Estimates from a network trained on simulations (not calculations)

We ran ML-r2SCAN+rVV10 with HSE06 band edges on cubic TiN(100) on top of cubic ZnS(110), fit 2 (remark: this method failed a lab check) and found that its electron barrier is 0.90 eV.

When hexagonal Nb5N6(0001) on top of hexagonal MoTe2(0001) is calculated with ML-r2SCAN+rVV10 with HSE06 band edges (remark: this method failed a lab check), the electron barrier is 0.15 eV.

We ran ML-r2SCAN+rVV10 with HSE06 band edges on tetragonal CoSn2(101) on top of rhombohedral GaF3(10-11), fit 2 (remark: this method failed a lab check) and found that its electron barrier is 1.78 eV.

When orthorhombic Y4C5(100) on top of tetragonal CdGeAs2(110) is calculated with ML-r2SCAN+rVV10 with HSE06 band edges (remark: this method failed a lab check), the electron barrier is -0.03 eV.

When fcc Au(111) on top of foordite SnNb2O6(100) is calculated with ML-r2SCAN+rVV10 with HSE06 band edges (remark: this method failed a lab check), the electron barrier is 1.21 eV.

We ran ML-r2SCAN+rVV10 with HSE06 band edges on cubic TaIr3(110) on top of cubic HfPdSn(110) (remark: this method failed a lab check) and found that its electron barrier is 0.35 eV.

We ran ML-r2SCAN+rVV10 with HSE06 band edges on fcc Al(111) on top of rhombohedral RbSmSe2(10-14) (remark: this method failed a lab check; 4f levels left out) and found that its electron barrier is 0.77 eV.

When hexagonal PtSn(10-11) on top of orthorhombic Mg2SiO4(100) is calculated with ML-r2SCAN+rVV10 with HSE06 band edges (remark: this method failed a lab check), the electron barrier is 3.46 eV.

We ran ML-r2SCAN+rVV10 with HSE06 band edges on Fm-3m Cu(100) on P42/mnm MnO2(100) (remark: this method failed a lab check) and found that its electron barrier is 0.33 eV.

We ran ML-r2SCAN+rVV10 with HSE06 band edges on cubic Ca(110) on top of cubic LiBr(110), fit 3 (remark: this method failed a lab check) and found that its electron barrier is 1.42 eV.

When hexagonal Ti5Si3(0001) on top of SnSe(100) (Pnma) is calculated with ML-r2SCAN+rVV10 with HSE06 band edges (remark: this method failed a lab check), the electron barrier is 0.03 eV.

When fcc Au(111) on top of SrI2(0001) (P-3m1) is calculated with ML-r2SCAN+rVV10 with HSE06 band edges (remark: this method failed a lab check), the electron barrier is 1.97 eV.

When I4/m Nb5Te4(100) on Fm-3m Tl2PtCl6(110) is calculated with ML-r2SCAN+rVV10 with HSE06 band edges (remark: this method failed a lab check), the electron barrier is 0.27 eV.

We ran ML-r2SCAN+rVV10 with HSE06 band edges on TaN(11-20) (P-6m2) on top of trigonal Er2O2Se(0001) (remark: this method failed a lab check; 4f levels left out) and found that its electron barrier is 1.04 eV.

We ran ML-r2SCAN+rVV10 with HSE06 band edges on tetragonal CoPt(001) on top of trigonal GeO2(10-10) (remark: this method failed a lab check) and found that its electron barrier is 1.43 eV.

When β′-TaRu(101) on top of wurtz-stannite Cu2ZnSiS4(110) is calculated with ML-r2SCAN+rVV10 with HSE06 band edges (remark: this method failed a lab check), the electron barrier is 1.43 eV.